Neither calculated nor measured, every value below is a machine-learned model's estimate of what the named method would find. Some random noise has been added.

Checked the ML-r²SCAN energy of segregation (dopant at the optimal interface site minus dopant in the semiconductor) for B on the Si sublattice at the boundary between SiGe(110) and a film of NiGa (remark: an idealized interface) and got about 0.31 eV.
For a gallium–zirconium defect pair (Ga$_{\mathrm{Ge}}$–Zr$_{\mathrm{Ge}}$) in α-Ge, the pairing energy (neutral defects, positive means attraction) expected from ML-HSE06 is about -0.15 eV.
If ML-r²SCAN is used for an overlayer of Ir(111) on Si$_3$N$_4$(0001) (α-silicon nitride structure) with 7.7 atoms/nm² of H at the buried interface (remark: not checked against measurements), the resulting relaxed work of adhesion is about 0.7 J/m².
The table lists the ML-r²SCAN work of separation (relaxed separated slabs minus the joined interface, per unit area, with the impurity on its preferred side) for SrHfO$_3$(001) (orthorhombic perovskite structure) coated with RuAl(110), with H impurities at 7.4e14 cm⁻² at the boundary (remark: not checked against measurements) as 0.6 J/m².
The relaxed interfacial work of separation obtained with ML-r2SCAN+rVV10 for Au(111) bonded to TiN(001) (rock salt structure) with 11.2 atoms/nm² of Zr in between (remark: this method has passed no lab check, and failed one on pairs that react) is 3.7 J/m².
Evaluating the interfacial work of separation (both surfaces relaxed, impurity retained by the one that binds it more strongly) for Pd(111) on HfO$_2$(210) (polar orthorhombic hafnia structure) with Cr at a coverage of 0.19 ML where the two meet (remark: this method failed a lab check: a work of adhesion's change between two substrates) with ML-r2SCAN+rVV10 gives about 1.8 J/m².
The entry for an oxygen–niobium defect pair (O_Ge–Nb_i) in Ge records the ML-HSE06 binding energy Eb (neutral pair from neutral constituents, > 0 is attractive) as 3.0 eV.
Entry for the Cu(001)/HfO$_2$(110) (polar orthorhombic hafnia structure) interface after the addition of O at an areal density of 10.9 nm^-2 (remark: this method failed a lab check: a work of adhesion's change between two substrates): ML-r2SCAN+rVV10 interfacial work of separation (both surfaces relaxed, impurity retained by the one that binds it more strongly) = 1.6 J/m².
This section concerns the Hf interstitial at the plane of contact between RhSi (FeSi type) and SiGe(001) (remark: an idealized interface), whose bulk-to-interface transfer energy (dopant energy at the best interface site minus that in the semiconductor) in ML-r²SCAN is -3.39 eV.
With the ML-r²SCAN functional, the dopant segregation energy for Al substituting for Ge at the junction of HfSi (FeB type) and Ge(110) (remark: an idealized interface) works out to -0.6 eV.
Method: ML-r²SCAN; property: work of separation; structure: the Al(111)/B-terminated ZrB$_2$(0001) (aluminium diboride structure) boundary decorated with a sheet density of 8.2e14 S atoms per cm² (remark: not checked against measurements); value: 0.5 J/m².
